compound & space group & case & method & remark & result \\
\hline
MgCd4Te5 & R3m & interstitial H, in the growth that favours it most & ML-r²SCAN+rVV10 with HSE06 band edges & further charges may be stable & defect formation energy at mid-gap 1.99 eV \\
Bi2TeSe2 & Immm & interstitial bismuth, at the allowed chemical potentials that minimize its formation energy & ML-r²SCAN+rVV10 with HSE06 band edges & further charges may be stable & defect formation energy at mid-gap 0.53 eV \\
SnHfO4 & Pmn2_1 & fluorine on the oxygen site, at the allowed chemical potentials that minimize its formation energy & ML-r²SCAN with HSE06 band edges & further charges may be stable & defect formation energy at mid-gap -0.67 eV \\
Ti6BaO13 & P-1 & molybdenum on the titanium site & an ML model of the study of a defect (r²SCAN, against HSE06's band edges) & further charges may be stable & defect formation enthalpy at mid-gap EF under the growth conditions most favourable to the defect -1.27 eV \\
HgS & P3221 & La on Hg's site, in the growth that favours it most & ML-r²SCAN+rVV10 with HSE06 band edges & further charges may be stable & defect formation energy at mid-gap 1.06 eV \\
ordered Mg0.75Cd0.25O & Pmmm & aluminum on the magnesium site & an ML model of the study of a defect (r²SCAN, against HSE06's band edges) & further charges may be stable & defect formation enthalpy at mid-gap EF under the growth conditions most favourable to the defect 0.19 eV \\
Bi2Se3O9 & P2_1/c & tin on the bismuth site, at the allowed chemical potentials that minimize its formation energy & ML-r²SCAN with HSE06 band edges & further charges may be stable & defect formation energy at mid-gap 1.53 eV \\
GaYAg2S4 & I-4 & fluorine on the sulfur site, at the allowed chemical potentials that minimize its formation energy & ML-r²SCAN with HSE06 band edges & further charges may be stable & defect formation energy at mid-gap 1.47 eV \\
Y2Si2O7 & C2/m & cerium on the yttrium site, at the allowed chemical potentials that minimize its formation energy & ML-r²SCAN with HSE06 band edges & further charges may be stable & defect formation energy at mid-gap 0.23 eV \\
ScSr4HO5 & I-4 & fluorine on the oxygen site, at the allowed chemical potentials that minimize its formation energy & ML-r²SCAN with HSE06 band edges & further charges may be stable & defect formation energy at mid-gap -0.61 eV \\
AgInSi2O6 & C2/c & V on Si's site & an ML model of the study of a defect (r²SCAN, against HSE06's band edges, with one trapped carrier's self-interaction removed) & further charges may be stable & defect formation enthalpy at mid-gap EF under the growth conditions most favourable to the defect 0.77 eV \\
VK3O3S & P2_1/m & barium on the potassium site, at the allowed chemical potentials that minimize its formation energy & ML-r²SCAN with HSE06 band edges & further charges may be stable & defect formation energy at mid-gap -0.34 eV \\
BaSe4O9 & Pmmn & mercury interstitial & an ML model of the study of a defect (r²SCAN, against HSE06's band edges) & further charges may be stable & defect formation enthalpy at mid-gap EF under the growth conditions most favourable to the defect 2.47 eV \\
Ca2Sn2AsP3 & C2 & P on As's site, in the growth that favours it most & ML-r²SCAN with HSE06 band edges & further charges may be stable & defect formation energy at mid-gap 0.05 eV \\
Ag2HgSiSe2S2 & Fmm2 & Si vacancy, in the growth that favours it most & ML-r²SCAN with HSE06 band edges & further charges may be stable & defect formation energy at mid-gap 2.00 eV \\
WLuN3 & R3c & magnesium on the lutetium site, at the allowed chemical potentials that minimize its formation energy & ML-r²SCAN with HSE06 band edges & further charges may be stable & defect formation energy at mid-gap 1.47 eV \\